Neural-network predictions for materials that may not exist (not first-principles results).

We ran ML-r2SCAN+rVV10 with HSE06 band edges on PrCd(100) on BiOCl(001) (remark: this method failed a lab check; 4f levels left out) and found that its electron barrier is -0.09 eV.
When InSb(110)/NaInSe₂(112̄0), fit 2 is calculated with ML-r2SCAN+rVV10 with HSE06 band edges, the valence offset (film less substrate) is 1.48 eV.
We ran ML-DFT-r2SCAN on LiTaSi [Ima2, #46] and found that its formation energy is -0.36 eV/atom.
When ZnPt₂W [P4/mmm, #123] is calculated with ML-DFT-r2SCAN, the plasma frequency is 5.82 eV.
When Al3Si on amorphous ZrO2 is calculated with ML-DFT-r2SCAN (remark: a learned potential made the glass), the unrelaxed work of separation is 2.27 J/m².
We ran ML-r2SCAN+rVV10 on Ag₂Th₂Li₂Rb₃SbS₁₀ [I4̄2m, #121] and found that its hole mass is 1.31 m_e.
When amorphous Mo54Ge36Al10 oxide is calculated with ML-r2SCAN+rVV10 (remark: a learned potential made the glass), the density is 4.17 g/cm³.
When Ta₃Tc on a ZrO₂ substrate is calculated with ML-DFT-r2SCAN (remark: a learned potential made the glass), the unrelaxed work of separation is 3.57 J/m².
We ran ML-r2SCAN+rVV10 on Cu₂WS₄ (2L) (remark: this method failed a lab check) and found that its work of separation is 0.274 J/m².
When a VTc(110)/Li₂O(111) junction is calculated with ML-r2SCAN+rVV10 (remark: this method failed a lab check), the work of separation is 0.68 J/m².
When ZrGe₂(001) on MgAl₂Se₄(0001) is calculated with ML-r2SCAN+rVV10 with HSE06 band edges (remark: this method failed a lab check), the electron barrier is 0.51 eV.
We ran ML-DFT-r2SCAN on Mo₃Ca₄Ba₂O₁₂ [P1̄, #2] and found that its electronic permittivity by r2SCAN is 6.05.
When amorphous Nb39Ge25Hf18Al18 oxide is calculated with ML-r2SCAN+rVV10 (remark: a learned potential made the glass), the formation energy is -2.78 eV/atom.
We ran ML-DFT-r2SCAN on a neutral Sr-site vacancy (V_Sr) in Pd₁₀YSr [Pmmm, #47] (in the strontium-rich limit) and found that its formation energy is 4.85 eV.
When Li dissolved in Cu at 500 K is calculated with ML-DFT-r2SCAN, the free energy of segregation to grain boundaries is -0.25 eV.
When amorphous Si39La28Zr21B12 oxide is calculated with ML-r2SCAN+rVV10 (remark: a learned potential made the glass), the formation energy is -3.32 eV/atom.
We ran ML-DFT-r2SCAN on Rh₄NiFeGa₈La₂ [P1, #1] and found that its plasma frequency is 2.46 eV.
We ran ML-DFT-r2SCAN on Sn₂PtO₆ [P4₂/mnm, #136] (temperature: 300) and found that its mean lattice thermal conductivity with one isotope of each element at 300 K by the Boltzmann equation in r2SCAN is 36 W/(m K).
When a LiPb(101̄1)/SrF₂(110) junction is calculated with ML-r2SCAN+rVV10 (remark: this method failed a lab check), the work of separation is 0.73 J/m².
When CrYSO₆ [P3̄1c, #163] (T = 300 K) is calculated with ML-r2SCAN+U, the isotopically pure lattice thermal conductivity is 11.3 W/(m K).
When monolayer WS2 on Ti2CCl2 is calculated with ML-r2SCAN+rVV10, the unrelaxed work of separation is 0.30 J/m².
We ran an ML model of the study of adsorption in HSE06+D4 (starting from r2SCAN's structures) on the Fe₇P₄(0001) surface [P6̄m2, #187] and found that its adsorption energy of H by HSE06+D4 is -0.71 eV.
We ran ML-DFT-r2SCAN on Cu₃PtPd₁₂ [P4/mmm, #123] and found that its formation energy is -0.04 eV/atom.
When a dilute Hf solute in Mg [P63/mmc] is calculated with ML-DFT-r2SCAN, the heat of solution from its element is 0.87 eV.